Rough figures, taken from calculations and perturbed at random.

For Zn migration by the interstitial mechanism in ZrO2 (P21/c, monoclinic, charge +2), approximate r2SCAN gives the upper bound for the barrier height of long-range 3-D migration as 2.48 eV.
In this work, the upper bound for the barrier height of long-range 3-D migration for migration of the Pd interstitial in wurtzite aluminium nitride (neutral) at the approximate r2SCAN level is 2.0 eV.
Approximate r2SCAN | migration of the Au interstitial in ordered ferroelectric hafnium zirconate (-1 charge state) (remark: In r2SCAN a form with the displaced host atom further from the guest, or the host further rearranged, lies up to 0.1 eV below the lowest compact form) | upper bound on the migration barrier in the (0 1 0) plane | 0.8 eV
Estimated upper bound for the barrier height of long-range 3-D migration for S migration by the vacancy mechanism in TaN (P-6m2, WC-type, on N's site, paired with a vacancy of N) (approximate r2SCAN): about 8.50 eV.
When Ag migration by the interstitial mechanism in Ga2O3 (C2/m, β-phase, charge +1) is treated with approximate r2SCAN, the upper bound on the migration barrier in the (2 0 -1) plane is 1.9 eV.
The approximate r2SCAN value of the upper bound for the barrier height of long-range 3-D migration for vacancy-mediated Sc diffusion on the Ge sublattice in rutile germanium(IV) oxide (-5 charge state) (remark: The guest and the vacancy have formal charges of one sign, so they may repel, and be kept together only by the definition) is 3.1 eV.
Within the approximate r2SCAN approximation, the upper bound on the migration barrier in the (1 0 0) plane for Sr migration by the vacancy mechanism in ZrO2 (P21/c, monoclinic, on Zr's site, paired with a vacancy of Zr, charge -6) (remark: The guest and the vacancy have formal charges of one sign, so they may repel, and be kept together only by the definition) takes the value about 3.43 eV.
The upper bound for the barrier height of long-range 3-D migration for migration of the B interstitial in rhombohedral lithium metatantalate (+3 charge state), according to approximate r2SCAN, is about 1.3 eV.
As for migration of the Mn interstitial in rhombohedral lithium metatantalate (+3 charge state, unpaired electrons: 4), the upper bound for the barrier height of long-range 3-D migration with approximate r2SCAN comes out at about 2.66 eV.
